Estimated by a model fitted to DFT

ML-DFT-HSE06 run on m-hafnium(IV) oxide, Mn-Cd pair (Mnᵢ–Cd_Hf) (remark: shallow levels aren't counted) finished: transition level above valence band (+3/+2) = 0.98 eV
surrogate DFT-HSE06 run on α-quartz SiO2 (P3221), C on O's site next to Sc on Si's site (remark: shallow levels aren't counted) finished: transition level above valence band (+1/0) = 3.92 eV
ML-predicted DFT-HSE06 run on tetragonal germanium(IV) oxide, Y-Li pair (YGe–LiGe) (remark: shallow levels aren't counted) finished: transition level above valence band (-3/-4) = 2.63 eV
ML-estimated DFT-HSE06 run on monoclinic gallium sesquioxide, Fe-As pair (Feᵢ–As_Ga) (remark: shallow levels aren't counted) finished: transition level above valence band (+2/+1) = 2.48 eV
surrogate DFT-HSE06 run on wurtzite gallium mononitride (P6₃mc, #186), Ni-Ga pair (Niᵢ–Gaᵢ) (remark: shallow levels aren't counted) finished: transition level above valence band (0/-1) = 3.14 eV
ML-predicted DFT-HSE06 run on HfZrO4 (Pc), Ti on Hf's site next to W on Zr's site, an ordered alloy (remark: shallow levels aren't counted) finished: transition level above valence band (+1/0) = 3.53 eV
ML-DFT-HSE06 run on 3C-SiC (F-43m), Be on Si's site next to Nb on Si's site (remark: shallow levels aren't counted) finished: transition level above valence band (0/-1) = 0.68 eV
ML-estimated DFT-HSE06 run on wurtzite AlN (P63mc), As on Al's site next to As on N's site (remark: shallow levels aren't counted) finished: transition level above valence band (+2/+1) = 3.03 eV
surrogate DFT-HSE06 run on cubic diamond (carbon), Sc-O pair (ScC–OC) (remark: shallow levels aren't counted) finished: transition level above valence band (-1/-2) = 4.78 eV
estimated DFT-HSE06 run on anatase TiO2 (I41/amd), Hf on Ti's site next to interstitial Cr (remark: shallow levels aren't counted) finished: transition level above valence band (+2/+1) = 2.72 eV
estimated DFT-HSE06 run on diamond cubic elemental silicon (Fd3̄m, #227), pair made of interstitial vanadium and an Al substitutional (remark: shallow levels aren't counted) finished: transition level above valence band (+1/0) = 0.88 eV
ML-estimated DFT-HSE06 run on monoclinic zirconium(IV) oxide (P2₁/c, #14), F-Cr pair (Fᵢ–Crᵢ) (remark: shallow levels aren't counted) finished: transition level above valence band (+2/+1) = 2.15 eV
ML-estimated DFT-HSE06 run on α-aluminum(III) oxide (R3̄c, #167), Te-N pair (TeO–NO) (remark: shallow levels aren't counted) finished: transition level above valence band (+4/+3) = 0.36 eV
surrogate DFT-HSE06 run on wurtzite beryllium monoxide, F-Y pair (Fᵢ–Y_Be) (remark: shallow levels aren't counted) finished: transition level above valence band (-2/-4) = 9.37 eV
ML-predicted DFT-HSE06 run on rhombohedral lanthanum aluminium oxide, Sr-Ni pair (SrLa–NiLa) (remark: shallow levels aren't counted) finished: transition level above valence band (+2/+1) = 0.19 eV
surrogate DFT-HSE06 run on indium gallium zinc oxide (P2/m, #10), W-Ta pair (WIn–TaGa), ordered arrangement of the alloy atoms (remark: shallow levels aren't counted) finished: transition level above valence band (+4/+3) = 2.05 eV
estimated DFT-HSE06 run on c-boron nitride, Ta-Si pair (TaB–SiB) (remark: shallow levels aren't counted) finished: transition level above valence band (+2/+1) = 3.28 eV
ML-DFT-HSE06 run on fluorite calcium difluoride, O-As pair (OF–AsF) (remark: shallow levels aren't counted) finished: transition level above valence band (+2/+1) = 3.26 eV
ML-estimated DFT-HSE06 run on cubic yttrium sesquioxide (Ia3̄, #206), Sc-In pair (ScY–InY) (remark: shallow levels aren't counted) finished: transition level above valence band (0/-1) = 5.23 eV
surrogate DFT-HSE06 run on bixbyite diindium trioxide (Ia3̄, #206), Na-Fe pair (Naᵢ–Feᵢ) (remark: shallow levels aren't counted) finished: transition level above valence band (+2/+1) = 2.2 eV
ML-estimated DFT-HSE06 run on sphalerite zinc monoselenide, vacancy-In pair (VZn–InZn) (remark: shallow levels aren't counted) finished: transition level above valence band (0/-1) = 0.39 eV
estimated DFT-HSE06 run on zircon-type ZrSiO₄, Ge-Be pair (GeZr–BeZr) (remark: shallow levels aren't counted) finished: transition level above valence band (+1/0) = 0.61 eV
ML-predicted DFT-HSE06 run on zinc-blende GaAs (F-43m), La on Ga's site next to W on Ga's site (remark: shallow levels aren't counted) finished: transition level above valence band (+2/+1) = 0.38 eV
ML-predicted DFT-HSE06 run on disilicon dinitride oxide (Cmc2₁, #36), S-As pair (SN–AsSi) (remark: shallow levels aren't counted) finished: transition level above valence band (+2/0) = 2.42 eV
surrogate DFT-HSE06 run on zinc-blende gallium monophosphide (F4̄3m, #216), N-Cl pair (NP–ClP) (remark: shallow levels aren't counted) finished: transition level above valence band (+2/+1) = 1.31 eV
estimated DFT-HSE06 run on magnesium monoxide (Fm3̄m, #225), Be-Nb pair (Beᵢ–Nb_Mg) (remark: shallow levels aren't counted) finished: transition level above valence band (+4/+3) = 2.86 eV
ML-predicted DFT-HSE06 run on diamond-cubic Ge (Fd-3m), Bi on Ge's site next to interstitial K (remark: shallow levels aren't counted) finished: transition level above valence band (+2/0) = 0.62 eV
ML-estimated DFT-HSE06 run on hexagonal La2O3 (P-3m1), Nb on La's site next to a vacancy of O (remark: shallow levels aren't counted) finished: transition level above valence band (+3/+2) = 3.62 eV
ML-estimated DFT-HSE06 run on 2H-moly disulfide (P6₃/mmc, #194), In-Al pair (InMo–AlMo) (remark: shallow levels aren't counted) finished: transition level above valence band (-1/-2) = 0.25 eV
surrogate DFT-HSE06 run on beta-trisilicon tetranitride (P6₃/m, #176), Nb-C pair (NbSi–CN) (remark: shallow levels aren't counted) finished: transition level above valence band (+2/+1) = 0.44 eV
ML-predicted DFT-HSE06 run on wurtzite zinc monoxide, Ge-C pair (GeZn–CZn) (remark: shallow levels aren't counted) finished: transition level above valence band (+2/+1) = 2.24 eV
estimated DFT-HSE06 run on rutile SnO2 (P42/mnm), P on O's site next to Ta on Sn's site (remark: shallow levels aren't counted) finished: transition level above valence band (+6/+4) = 0.99 eV